Machine-learning estimates (not first-principles results).

formula & space group & system & theory & remark & result \\
\hline
a-Al$_2$O$_3$ with a crystalline MoTc metal gate, interfacial oxygen 7 nm⁻² & - & - & ML-DFT (r2SCAN) & a learned potential made the glass & unrelaxed work of separation 1.89 J/m² \\
intermetallic Zr$_4$PtGa$_4$ & P2$_1$/c, no. 14 & (102) slab & ML-DFT (r2SCAN) & - & work function 4.00 eV \\
La2Te3 & I-42d & - & ML-r2SCAN+rVV10 & - & shear modulus 27.5 GPa \\
Mg4Pd2In3 & C2/m & - & ML-DFT (r2SCAN) & - & estimated band gap 0.00 eV \\
arsenopyrite-type RhSb$_2$ & - & Te dopant on a Sb site (Te$_{Sb}$), defect formation energy minimized over growth conditions & ML-r2SCAN with HSE06 band edges & further charges may be stable & formation energy with Fermi level in mid gap 0.18 eV \\
copper magnesium tin telluride (Cu$_2$MgSnTe$_4$) & I-42m, no. 121 & - & ML-r2SCAN+rVV10 & - & mean linear thermal expansion at 300 K 8.1 ppm/K \\
monolayer WS2 on VS2 & - & - & ML-r2SCAN+rVV10 & - & unrelaxed work of separation 0.32 J/m² \\
MnSi/GaAs (110) contact & - & - & ML-r2SCAN with HSE06 band edges & this method failed a lab check & electron barrier 0.53 eV \\
ZnGeO$_2$ & Pca2$_1$, no. 29 & interstitial O (O$_{i}$) & ML-DD-RSH-CAM & further charges may be stable & transition level above valence band (+1/0) 1.14 eV \\
aluminum tin iodide (Al$_2$SnI$_8$) & Pmm2, no. 25 & - & ML-r2SCAN+U+rVV10 & - & mean electron effective mass 1.14 electron masses \\
intermetallic NbBi$_2$ & Fddd, no. 70 & Bi and Nb on each other's sites, charge: 0 & ML-DFT (r2SCAN) & - & energy to exchange two nearby atoms 3.16 eV \\
barium tin oxide (Ba$_2$SnO$_4$) & I4/mmm, no. 139 & - & ML-DFT (r2SCAN) & - & electronic permittivity by r2SCAN 3.97 \\
molybdenum ruthenium silicide (MoRu$_5$Si$_4$) & P4/mmm, no. 123 & - & ML-DFT (r2SCAN) & - & shear modulus 125 GPa \\
CaYAsSe4 & P2/m & (111) surface & ML-r2SCAN+rVV10 & - & ionization potential 5.14 eV \\
gallium niobium nitride (GaNbN$_2$) & I4$_1$/amd, no. 141 & - & ML-r2SCAN, quasi-harmonic to first order & - & mean linear thermal expansion at 300 K by r2SCAN 11.0 10⁻⁶/K \\
lanthanum cobalt scandium oxide (La$_2$CoScO$_6$) & P2$_1$/c, no. 14 & - & ML-DFT (r2SCAN) & - & static dielectric constant 23.4 \\